Estimates from a network trained on simulations for known or invented materials (not calculations)

Crystal	Symmetry	Theory	High-frequency relative permittivity
Zn3BeS4	I-42m	ML-HSE06	5.13
In2Ag2BrF7	Cmcm, no. 63	ML-r2SCAN+U and HSE06	2.68
CaSnZrO5	C2/c, no. 15	ML-r²SCAN	3.68
Ba2DyInS5	P-6	ML-r2SCAN and r2SCAN+rVV10	5.42